These notes report only estimates from a machine-learned model of what the named methods would give, not calculations or measurements. Some random noise has been added.

Modelling Ge on Mo's site next to Se on S's site in 2H-MoS2 (P63/mmc) with surrogate HSE06, one finds that the binding energy (positive if they attract) (between neutral defects) is 0.28 eV.
Note on W substituting for Mo and substitutional Pd on the Mo site side by side in monolayer MoSe2: defect binding energy (pair and separate parts all uncharged, positive means bound) with surrogate HSE06 is about 1.50 eV.
Surrogate HSE06 | Ta at an interstitial site next to Ti at an interstitial site in molybdenite (molybdenum disulfide) (P6_3/mmc, No. 194) | binding energy E_b (neutral pair from neutral constituents, energy released on pairing) | about 1.23 eV
The surrogate HSE06 result for the binding energy (positive if they attract) (between neutral defects) of a sulfur–manganese defect pair (S(Se)–Mn(i)) in ZnSe is about 0.71 eV.
The pair dissociation energy (energy needed to split the neutral pair into isolated neutral defects) obtained with surrogate HSE06 for a single Hf adatom and Ca occupying one Mo site on neighbouring sites in monolayer MoS2 is 1.8 eV.
As for B at an interstitial site adjacent to Li at an interstitial site (Bᵢ–Liᵢ) in rutile SnO₂ (P4₂/mnm, No. 136), the complex binding energy (neutral defects, energy cost of separating the pair) with surrogate HSE06 comes out at 0.2 eV.
The table lists the surrogate HSE06 binding energy (positive if they attract) (between neutral defects) for the Al(i)-Ti(i) associate in zinc-blende ZnSe (F-43m) as 1.3 eV.
According to surrogate HSE06, the binding energy (energy released on pairing) for neutral defects for the In$_\text{N}$-V$_\text{O}$ complex in sinoite (disilicon dinitride oxide) equals about 3.2 eV.
With exchange and correlation described by surrogate HSE06, the neutral-state binding energy for monolayer WS2 containing an adsorbed Li atom and one N atom in place of a host S atom as nearest neighbours is 2.9 eV.
Next is the (P$_{F}$ + Mn$_{i}$) complex in fluorite CaF$_2$, where surrogate HSE06 puts the binding energy E$_b$ (energy cost of separating the pair) for neutral pair from neutral constituents at about 5.3 eV.
System: a vacancy of O next to Co on N's site in Si2N2O (Cmc21); functional: surrogate HSE06; pair binding energy (neutral defects, > 0 is attractive): about 1.9 eV.
The surrogate HSE06 data give the complex binding energy (> 0 is attractive) for neutral pair from neutral constituents for substitutional Mn on the Ca site paired with substitutional P on the Ca site in calcium difluoride (Fm-3m, #225) as 1.4 eV.
The surrogate HSE06 prediction for the pair binding energy for neutral defects (isolated defects minus complex) of the Bi–Te complex (Bi(Sc)–Te(O)) in C-type Sc2O3 is about 0.6 eV.
Using surrogate HSE06, we find that the E_bind (neutral defects, isolated defects minus complex) for the chlorine-zirconium pair (Clᵢ–Zr_Ga) in gallium(III) antimonide (GaSb) is 1.81 eV.
Entry for the complex formed by a Mn atom occupying an Al lattice site and a Mg atom occupying a La lattice site in rhombohedral perovskite lanthanum aluminum oxide: surrogate HSE06 association energy for neutral defects (energy released on pairing) = about 1.0 eV.
